A fitted model's guesses for known or invented materials (not calculations).

| formula | space group | case | method | remark | result |
|---|---|---|---|---|---|
| Zn₃Sn₂ | P6₃/mmc, No. 194 | neutral tin-site vacancy, tin-rich environment | ML-DFT-r2SCAN | - | defect formation enthalpy ΔHf 0.52 eV |
| P-3m1 MgBr2(0001) on Cc Cu2GeSe3(010) | - | - | ML-r2SCAN+rVV10 with HSE06 band edges | - | VBO (MgBr₂ − Cu₂GeSe₃) -2.53 eV |
| TiPt3 on ZnO(0001) | - | - | ML-r2SCAN with HSE06 band edges | this method failed a lab check | n-type Schottky barrier height -0.57 eV |
| Nb₆Re₂MoC₃N₆ | P6₃/mmc, No. 194 | - | ML-DFT-HSE06 | - | predicted bandgap energy 0.00 eV |
| a-C-N-Si-O (21 at.% N, 10 at.% Si and 6 at.% O, balance C, mass density 3.003 g cm⁻³) | - | - | ML-r2SCAN+rVV10 | a learned potential made the glass | modulus of elasticity 404 GPa |
| Mg₂HgZnS₄ | I4̄2m, No. 121 | lithium dopant on a magnesium site, at the chemical potential limit most favorable to the defect | ML-r2SCAN with HSE06 band edges | further charges may be stable | E_form (EF at midgap) 0.30 eV |
| Ti₂Pt₂InSb | I4̄2d, No. 122 | - | ML-HSEsol | - | predicted bandgap energy 1.25 eV |
| CdInPS | R3m, No. 160 | - | ML-r2SCAN+rVV10 | - | me* 0.112 m0 |
| MoCo₃(101̄1) slab | P6₃/mmc, No. 194 | - | ML-DFT-r2SCAN | - | WF 4.56 eV |
| TaC (100) contact to ML GaTe | - | - | ML-r2SCAN+rVV10 with HSE06 band edges | this method failed a lab check | n-type Schottky barrier height 0.29 eV |
| a-AlYON (24.1 at.% Al, 20.5 at.% Y, 32.7 at.% O and 22.7 at.% N) | - | - | ML-r2SCAN+rVV10 | a learned potential made the glass | mass density 4.17 g/cm^3 |
| a-HfGaON (27.5 at.% Hf, 10.2 at.% Ga, 46.8 at.% O and 15.6 at.% N) | - | - | ML-r2SCAN+rVV10 | a learned potential made the glass | modulus of elasticity 149 GPa |